At the ML-DFT-r2SCAN level, Al₉Ir₂Ba (P6/mmm, hexagonal) shows a resistivity at 300 K of 19.5 μΩ cm.